Estimates, from a fitted model

# ML-estimated band gap [eV]; ML-estimated incompressibility [GPa]; ML-estimated Young's modulus [GPa]; ML-estimated formation energy [eV/atom]; ML-estimated volume per atom [Å^3]
Cu6Cd3As4S12 = 1.9 60 63 -0.36 20.4
InHg₄As₂.₈₇Cl₃.₁₃ = 1.7 31.0 34.7 -0.50 25.8
AlSeF₇ = 6.2 16.9 35.1 -2.62 13.66
Rb₀.₀₄Na₁.₉₆Te = 2.4 20.5 26.9 -1.07 32.5
EuAg₂GePb₂S₆ = 1.7 42.6 46.0 -0.76 23.7
Hf₃Cd₃K₀.₈₅Tl₀.₁₅F₂₀ = 7.0 36.0 46.0 -3.37 15.38
Ga₂Ca₃Sb₄ = 0.58 43.0 59 -0.75 28.5
Mn₉Na₁₅As₁₃ = 0.67 33.0 47.7 -0.52 22.0
GaKS₂ = 3.7 31.5 37.4 -1.26 24.9
K₂Te₂Hg = 1.9 16.8 20.4 -0.82 37.7
Cs4Sb2MnCl12 (R-3m) = 2.7 17.2 22.1 -1.66 31.6
Li₂B₂GeS₆ (Cc) = 3.4 26.2 42.1 -0.80 19.32
K₂Mg₂.₉₄Cd₀.₀₆Se₄ = 3.5 29.0 36.9 -1.49 27.4
Cu0.4Co1.6GeO4 = 2.8 164 165 -1.59 10.37
ScNaTl2I6 = 2.4 14.1 18.1 -1.13 39.1
Pb₂CeAlS₀.₇₅Se₄.₂₅ = 1.3 43.4 56 -1.16 26.9
BiYTeSe₆ = 0.9 37.6 43.0 -0.68 27.3
ZnLi₂O₂ = 4.6 90 139 -1.98 9.70
AlKS₂ = 4.5 26.9 30.7 -1.56 25.1
ReGaCs₃H₁₃ = 4.9 12.8 16.0 -0.23 16.35
PrLa₃Se₆ = 1.5 66 77 -2.23 27.4
Tb₀.₉Ni₀.₁H₃ = 2.1 76 124 -0.56 9.33
Cu₂Hg₀.₇Cd₀.₃I₄ = 2.0 20.8 25.1 -0.40 32.5
Li4.6Cr0.4SeO6 = 3.1 66 96 -1.94 9.90
CuSnAlSe₄ (I4̄) = 1.5 40.3 55 -0.64 24.6
GaCrInAsO₇ = 2.9 128 144 -1.95 12.08
Mo₄PrLiO₁₄ = 3.1 58 69 -2.28 14.23
Tl₂MnSn₀.₅₅Si₀.₄₅S₄ = 2.0 28.5 32.0 -0.66 25.4
BaCsBrCl₂ = 7.0 21.0 25.4 -2.62 36.2
Ca₀.₉₅Ba₀.₀₅Ag₂GeS₄ = 1.9 47.3 42.2 -0.85 21.8
CaHAsO₄ = 5.3 67 85 -2.11 12.26
SmLiS₂ (Fd3̄m) = 3.0 50 73 -2.06 21.3